ML-HSE06 predicts that ordered Ag2Sn0.25Ge0.75SeS2 [Cm, No. 8] has a heat of formation of -0.31 eV per atom.

ML-r2SCAN+rVV10 gives YAlPuTe [P-3m1, No. 164] a heat of formation of -0.93 eV per atom.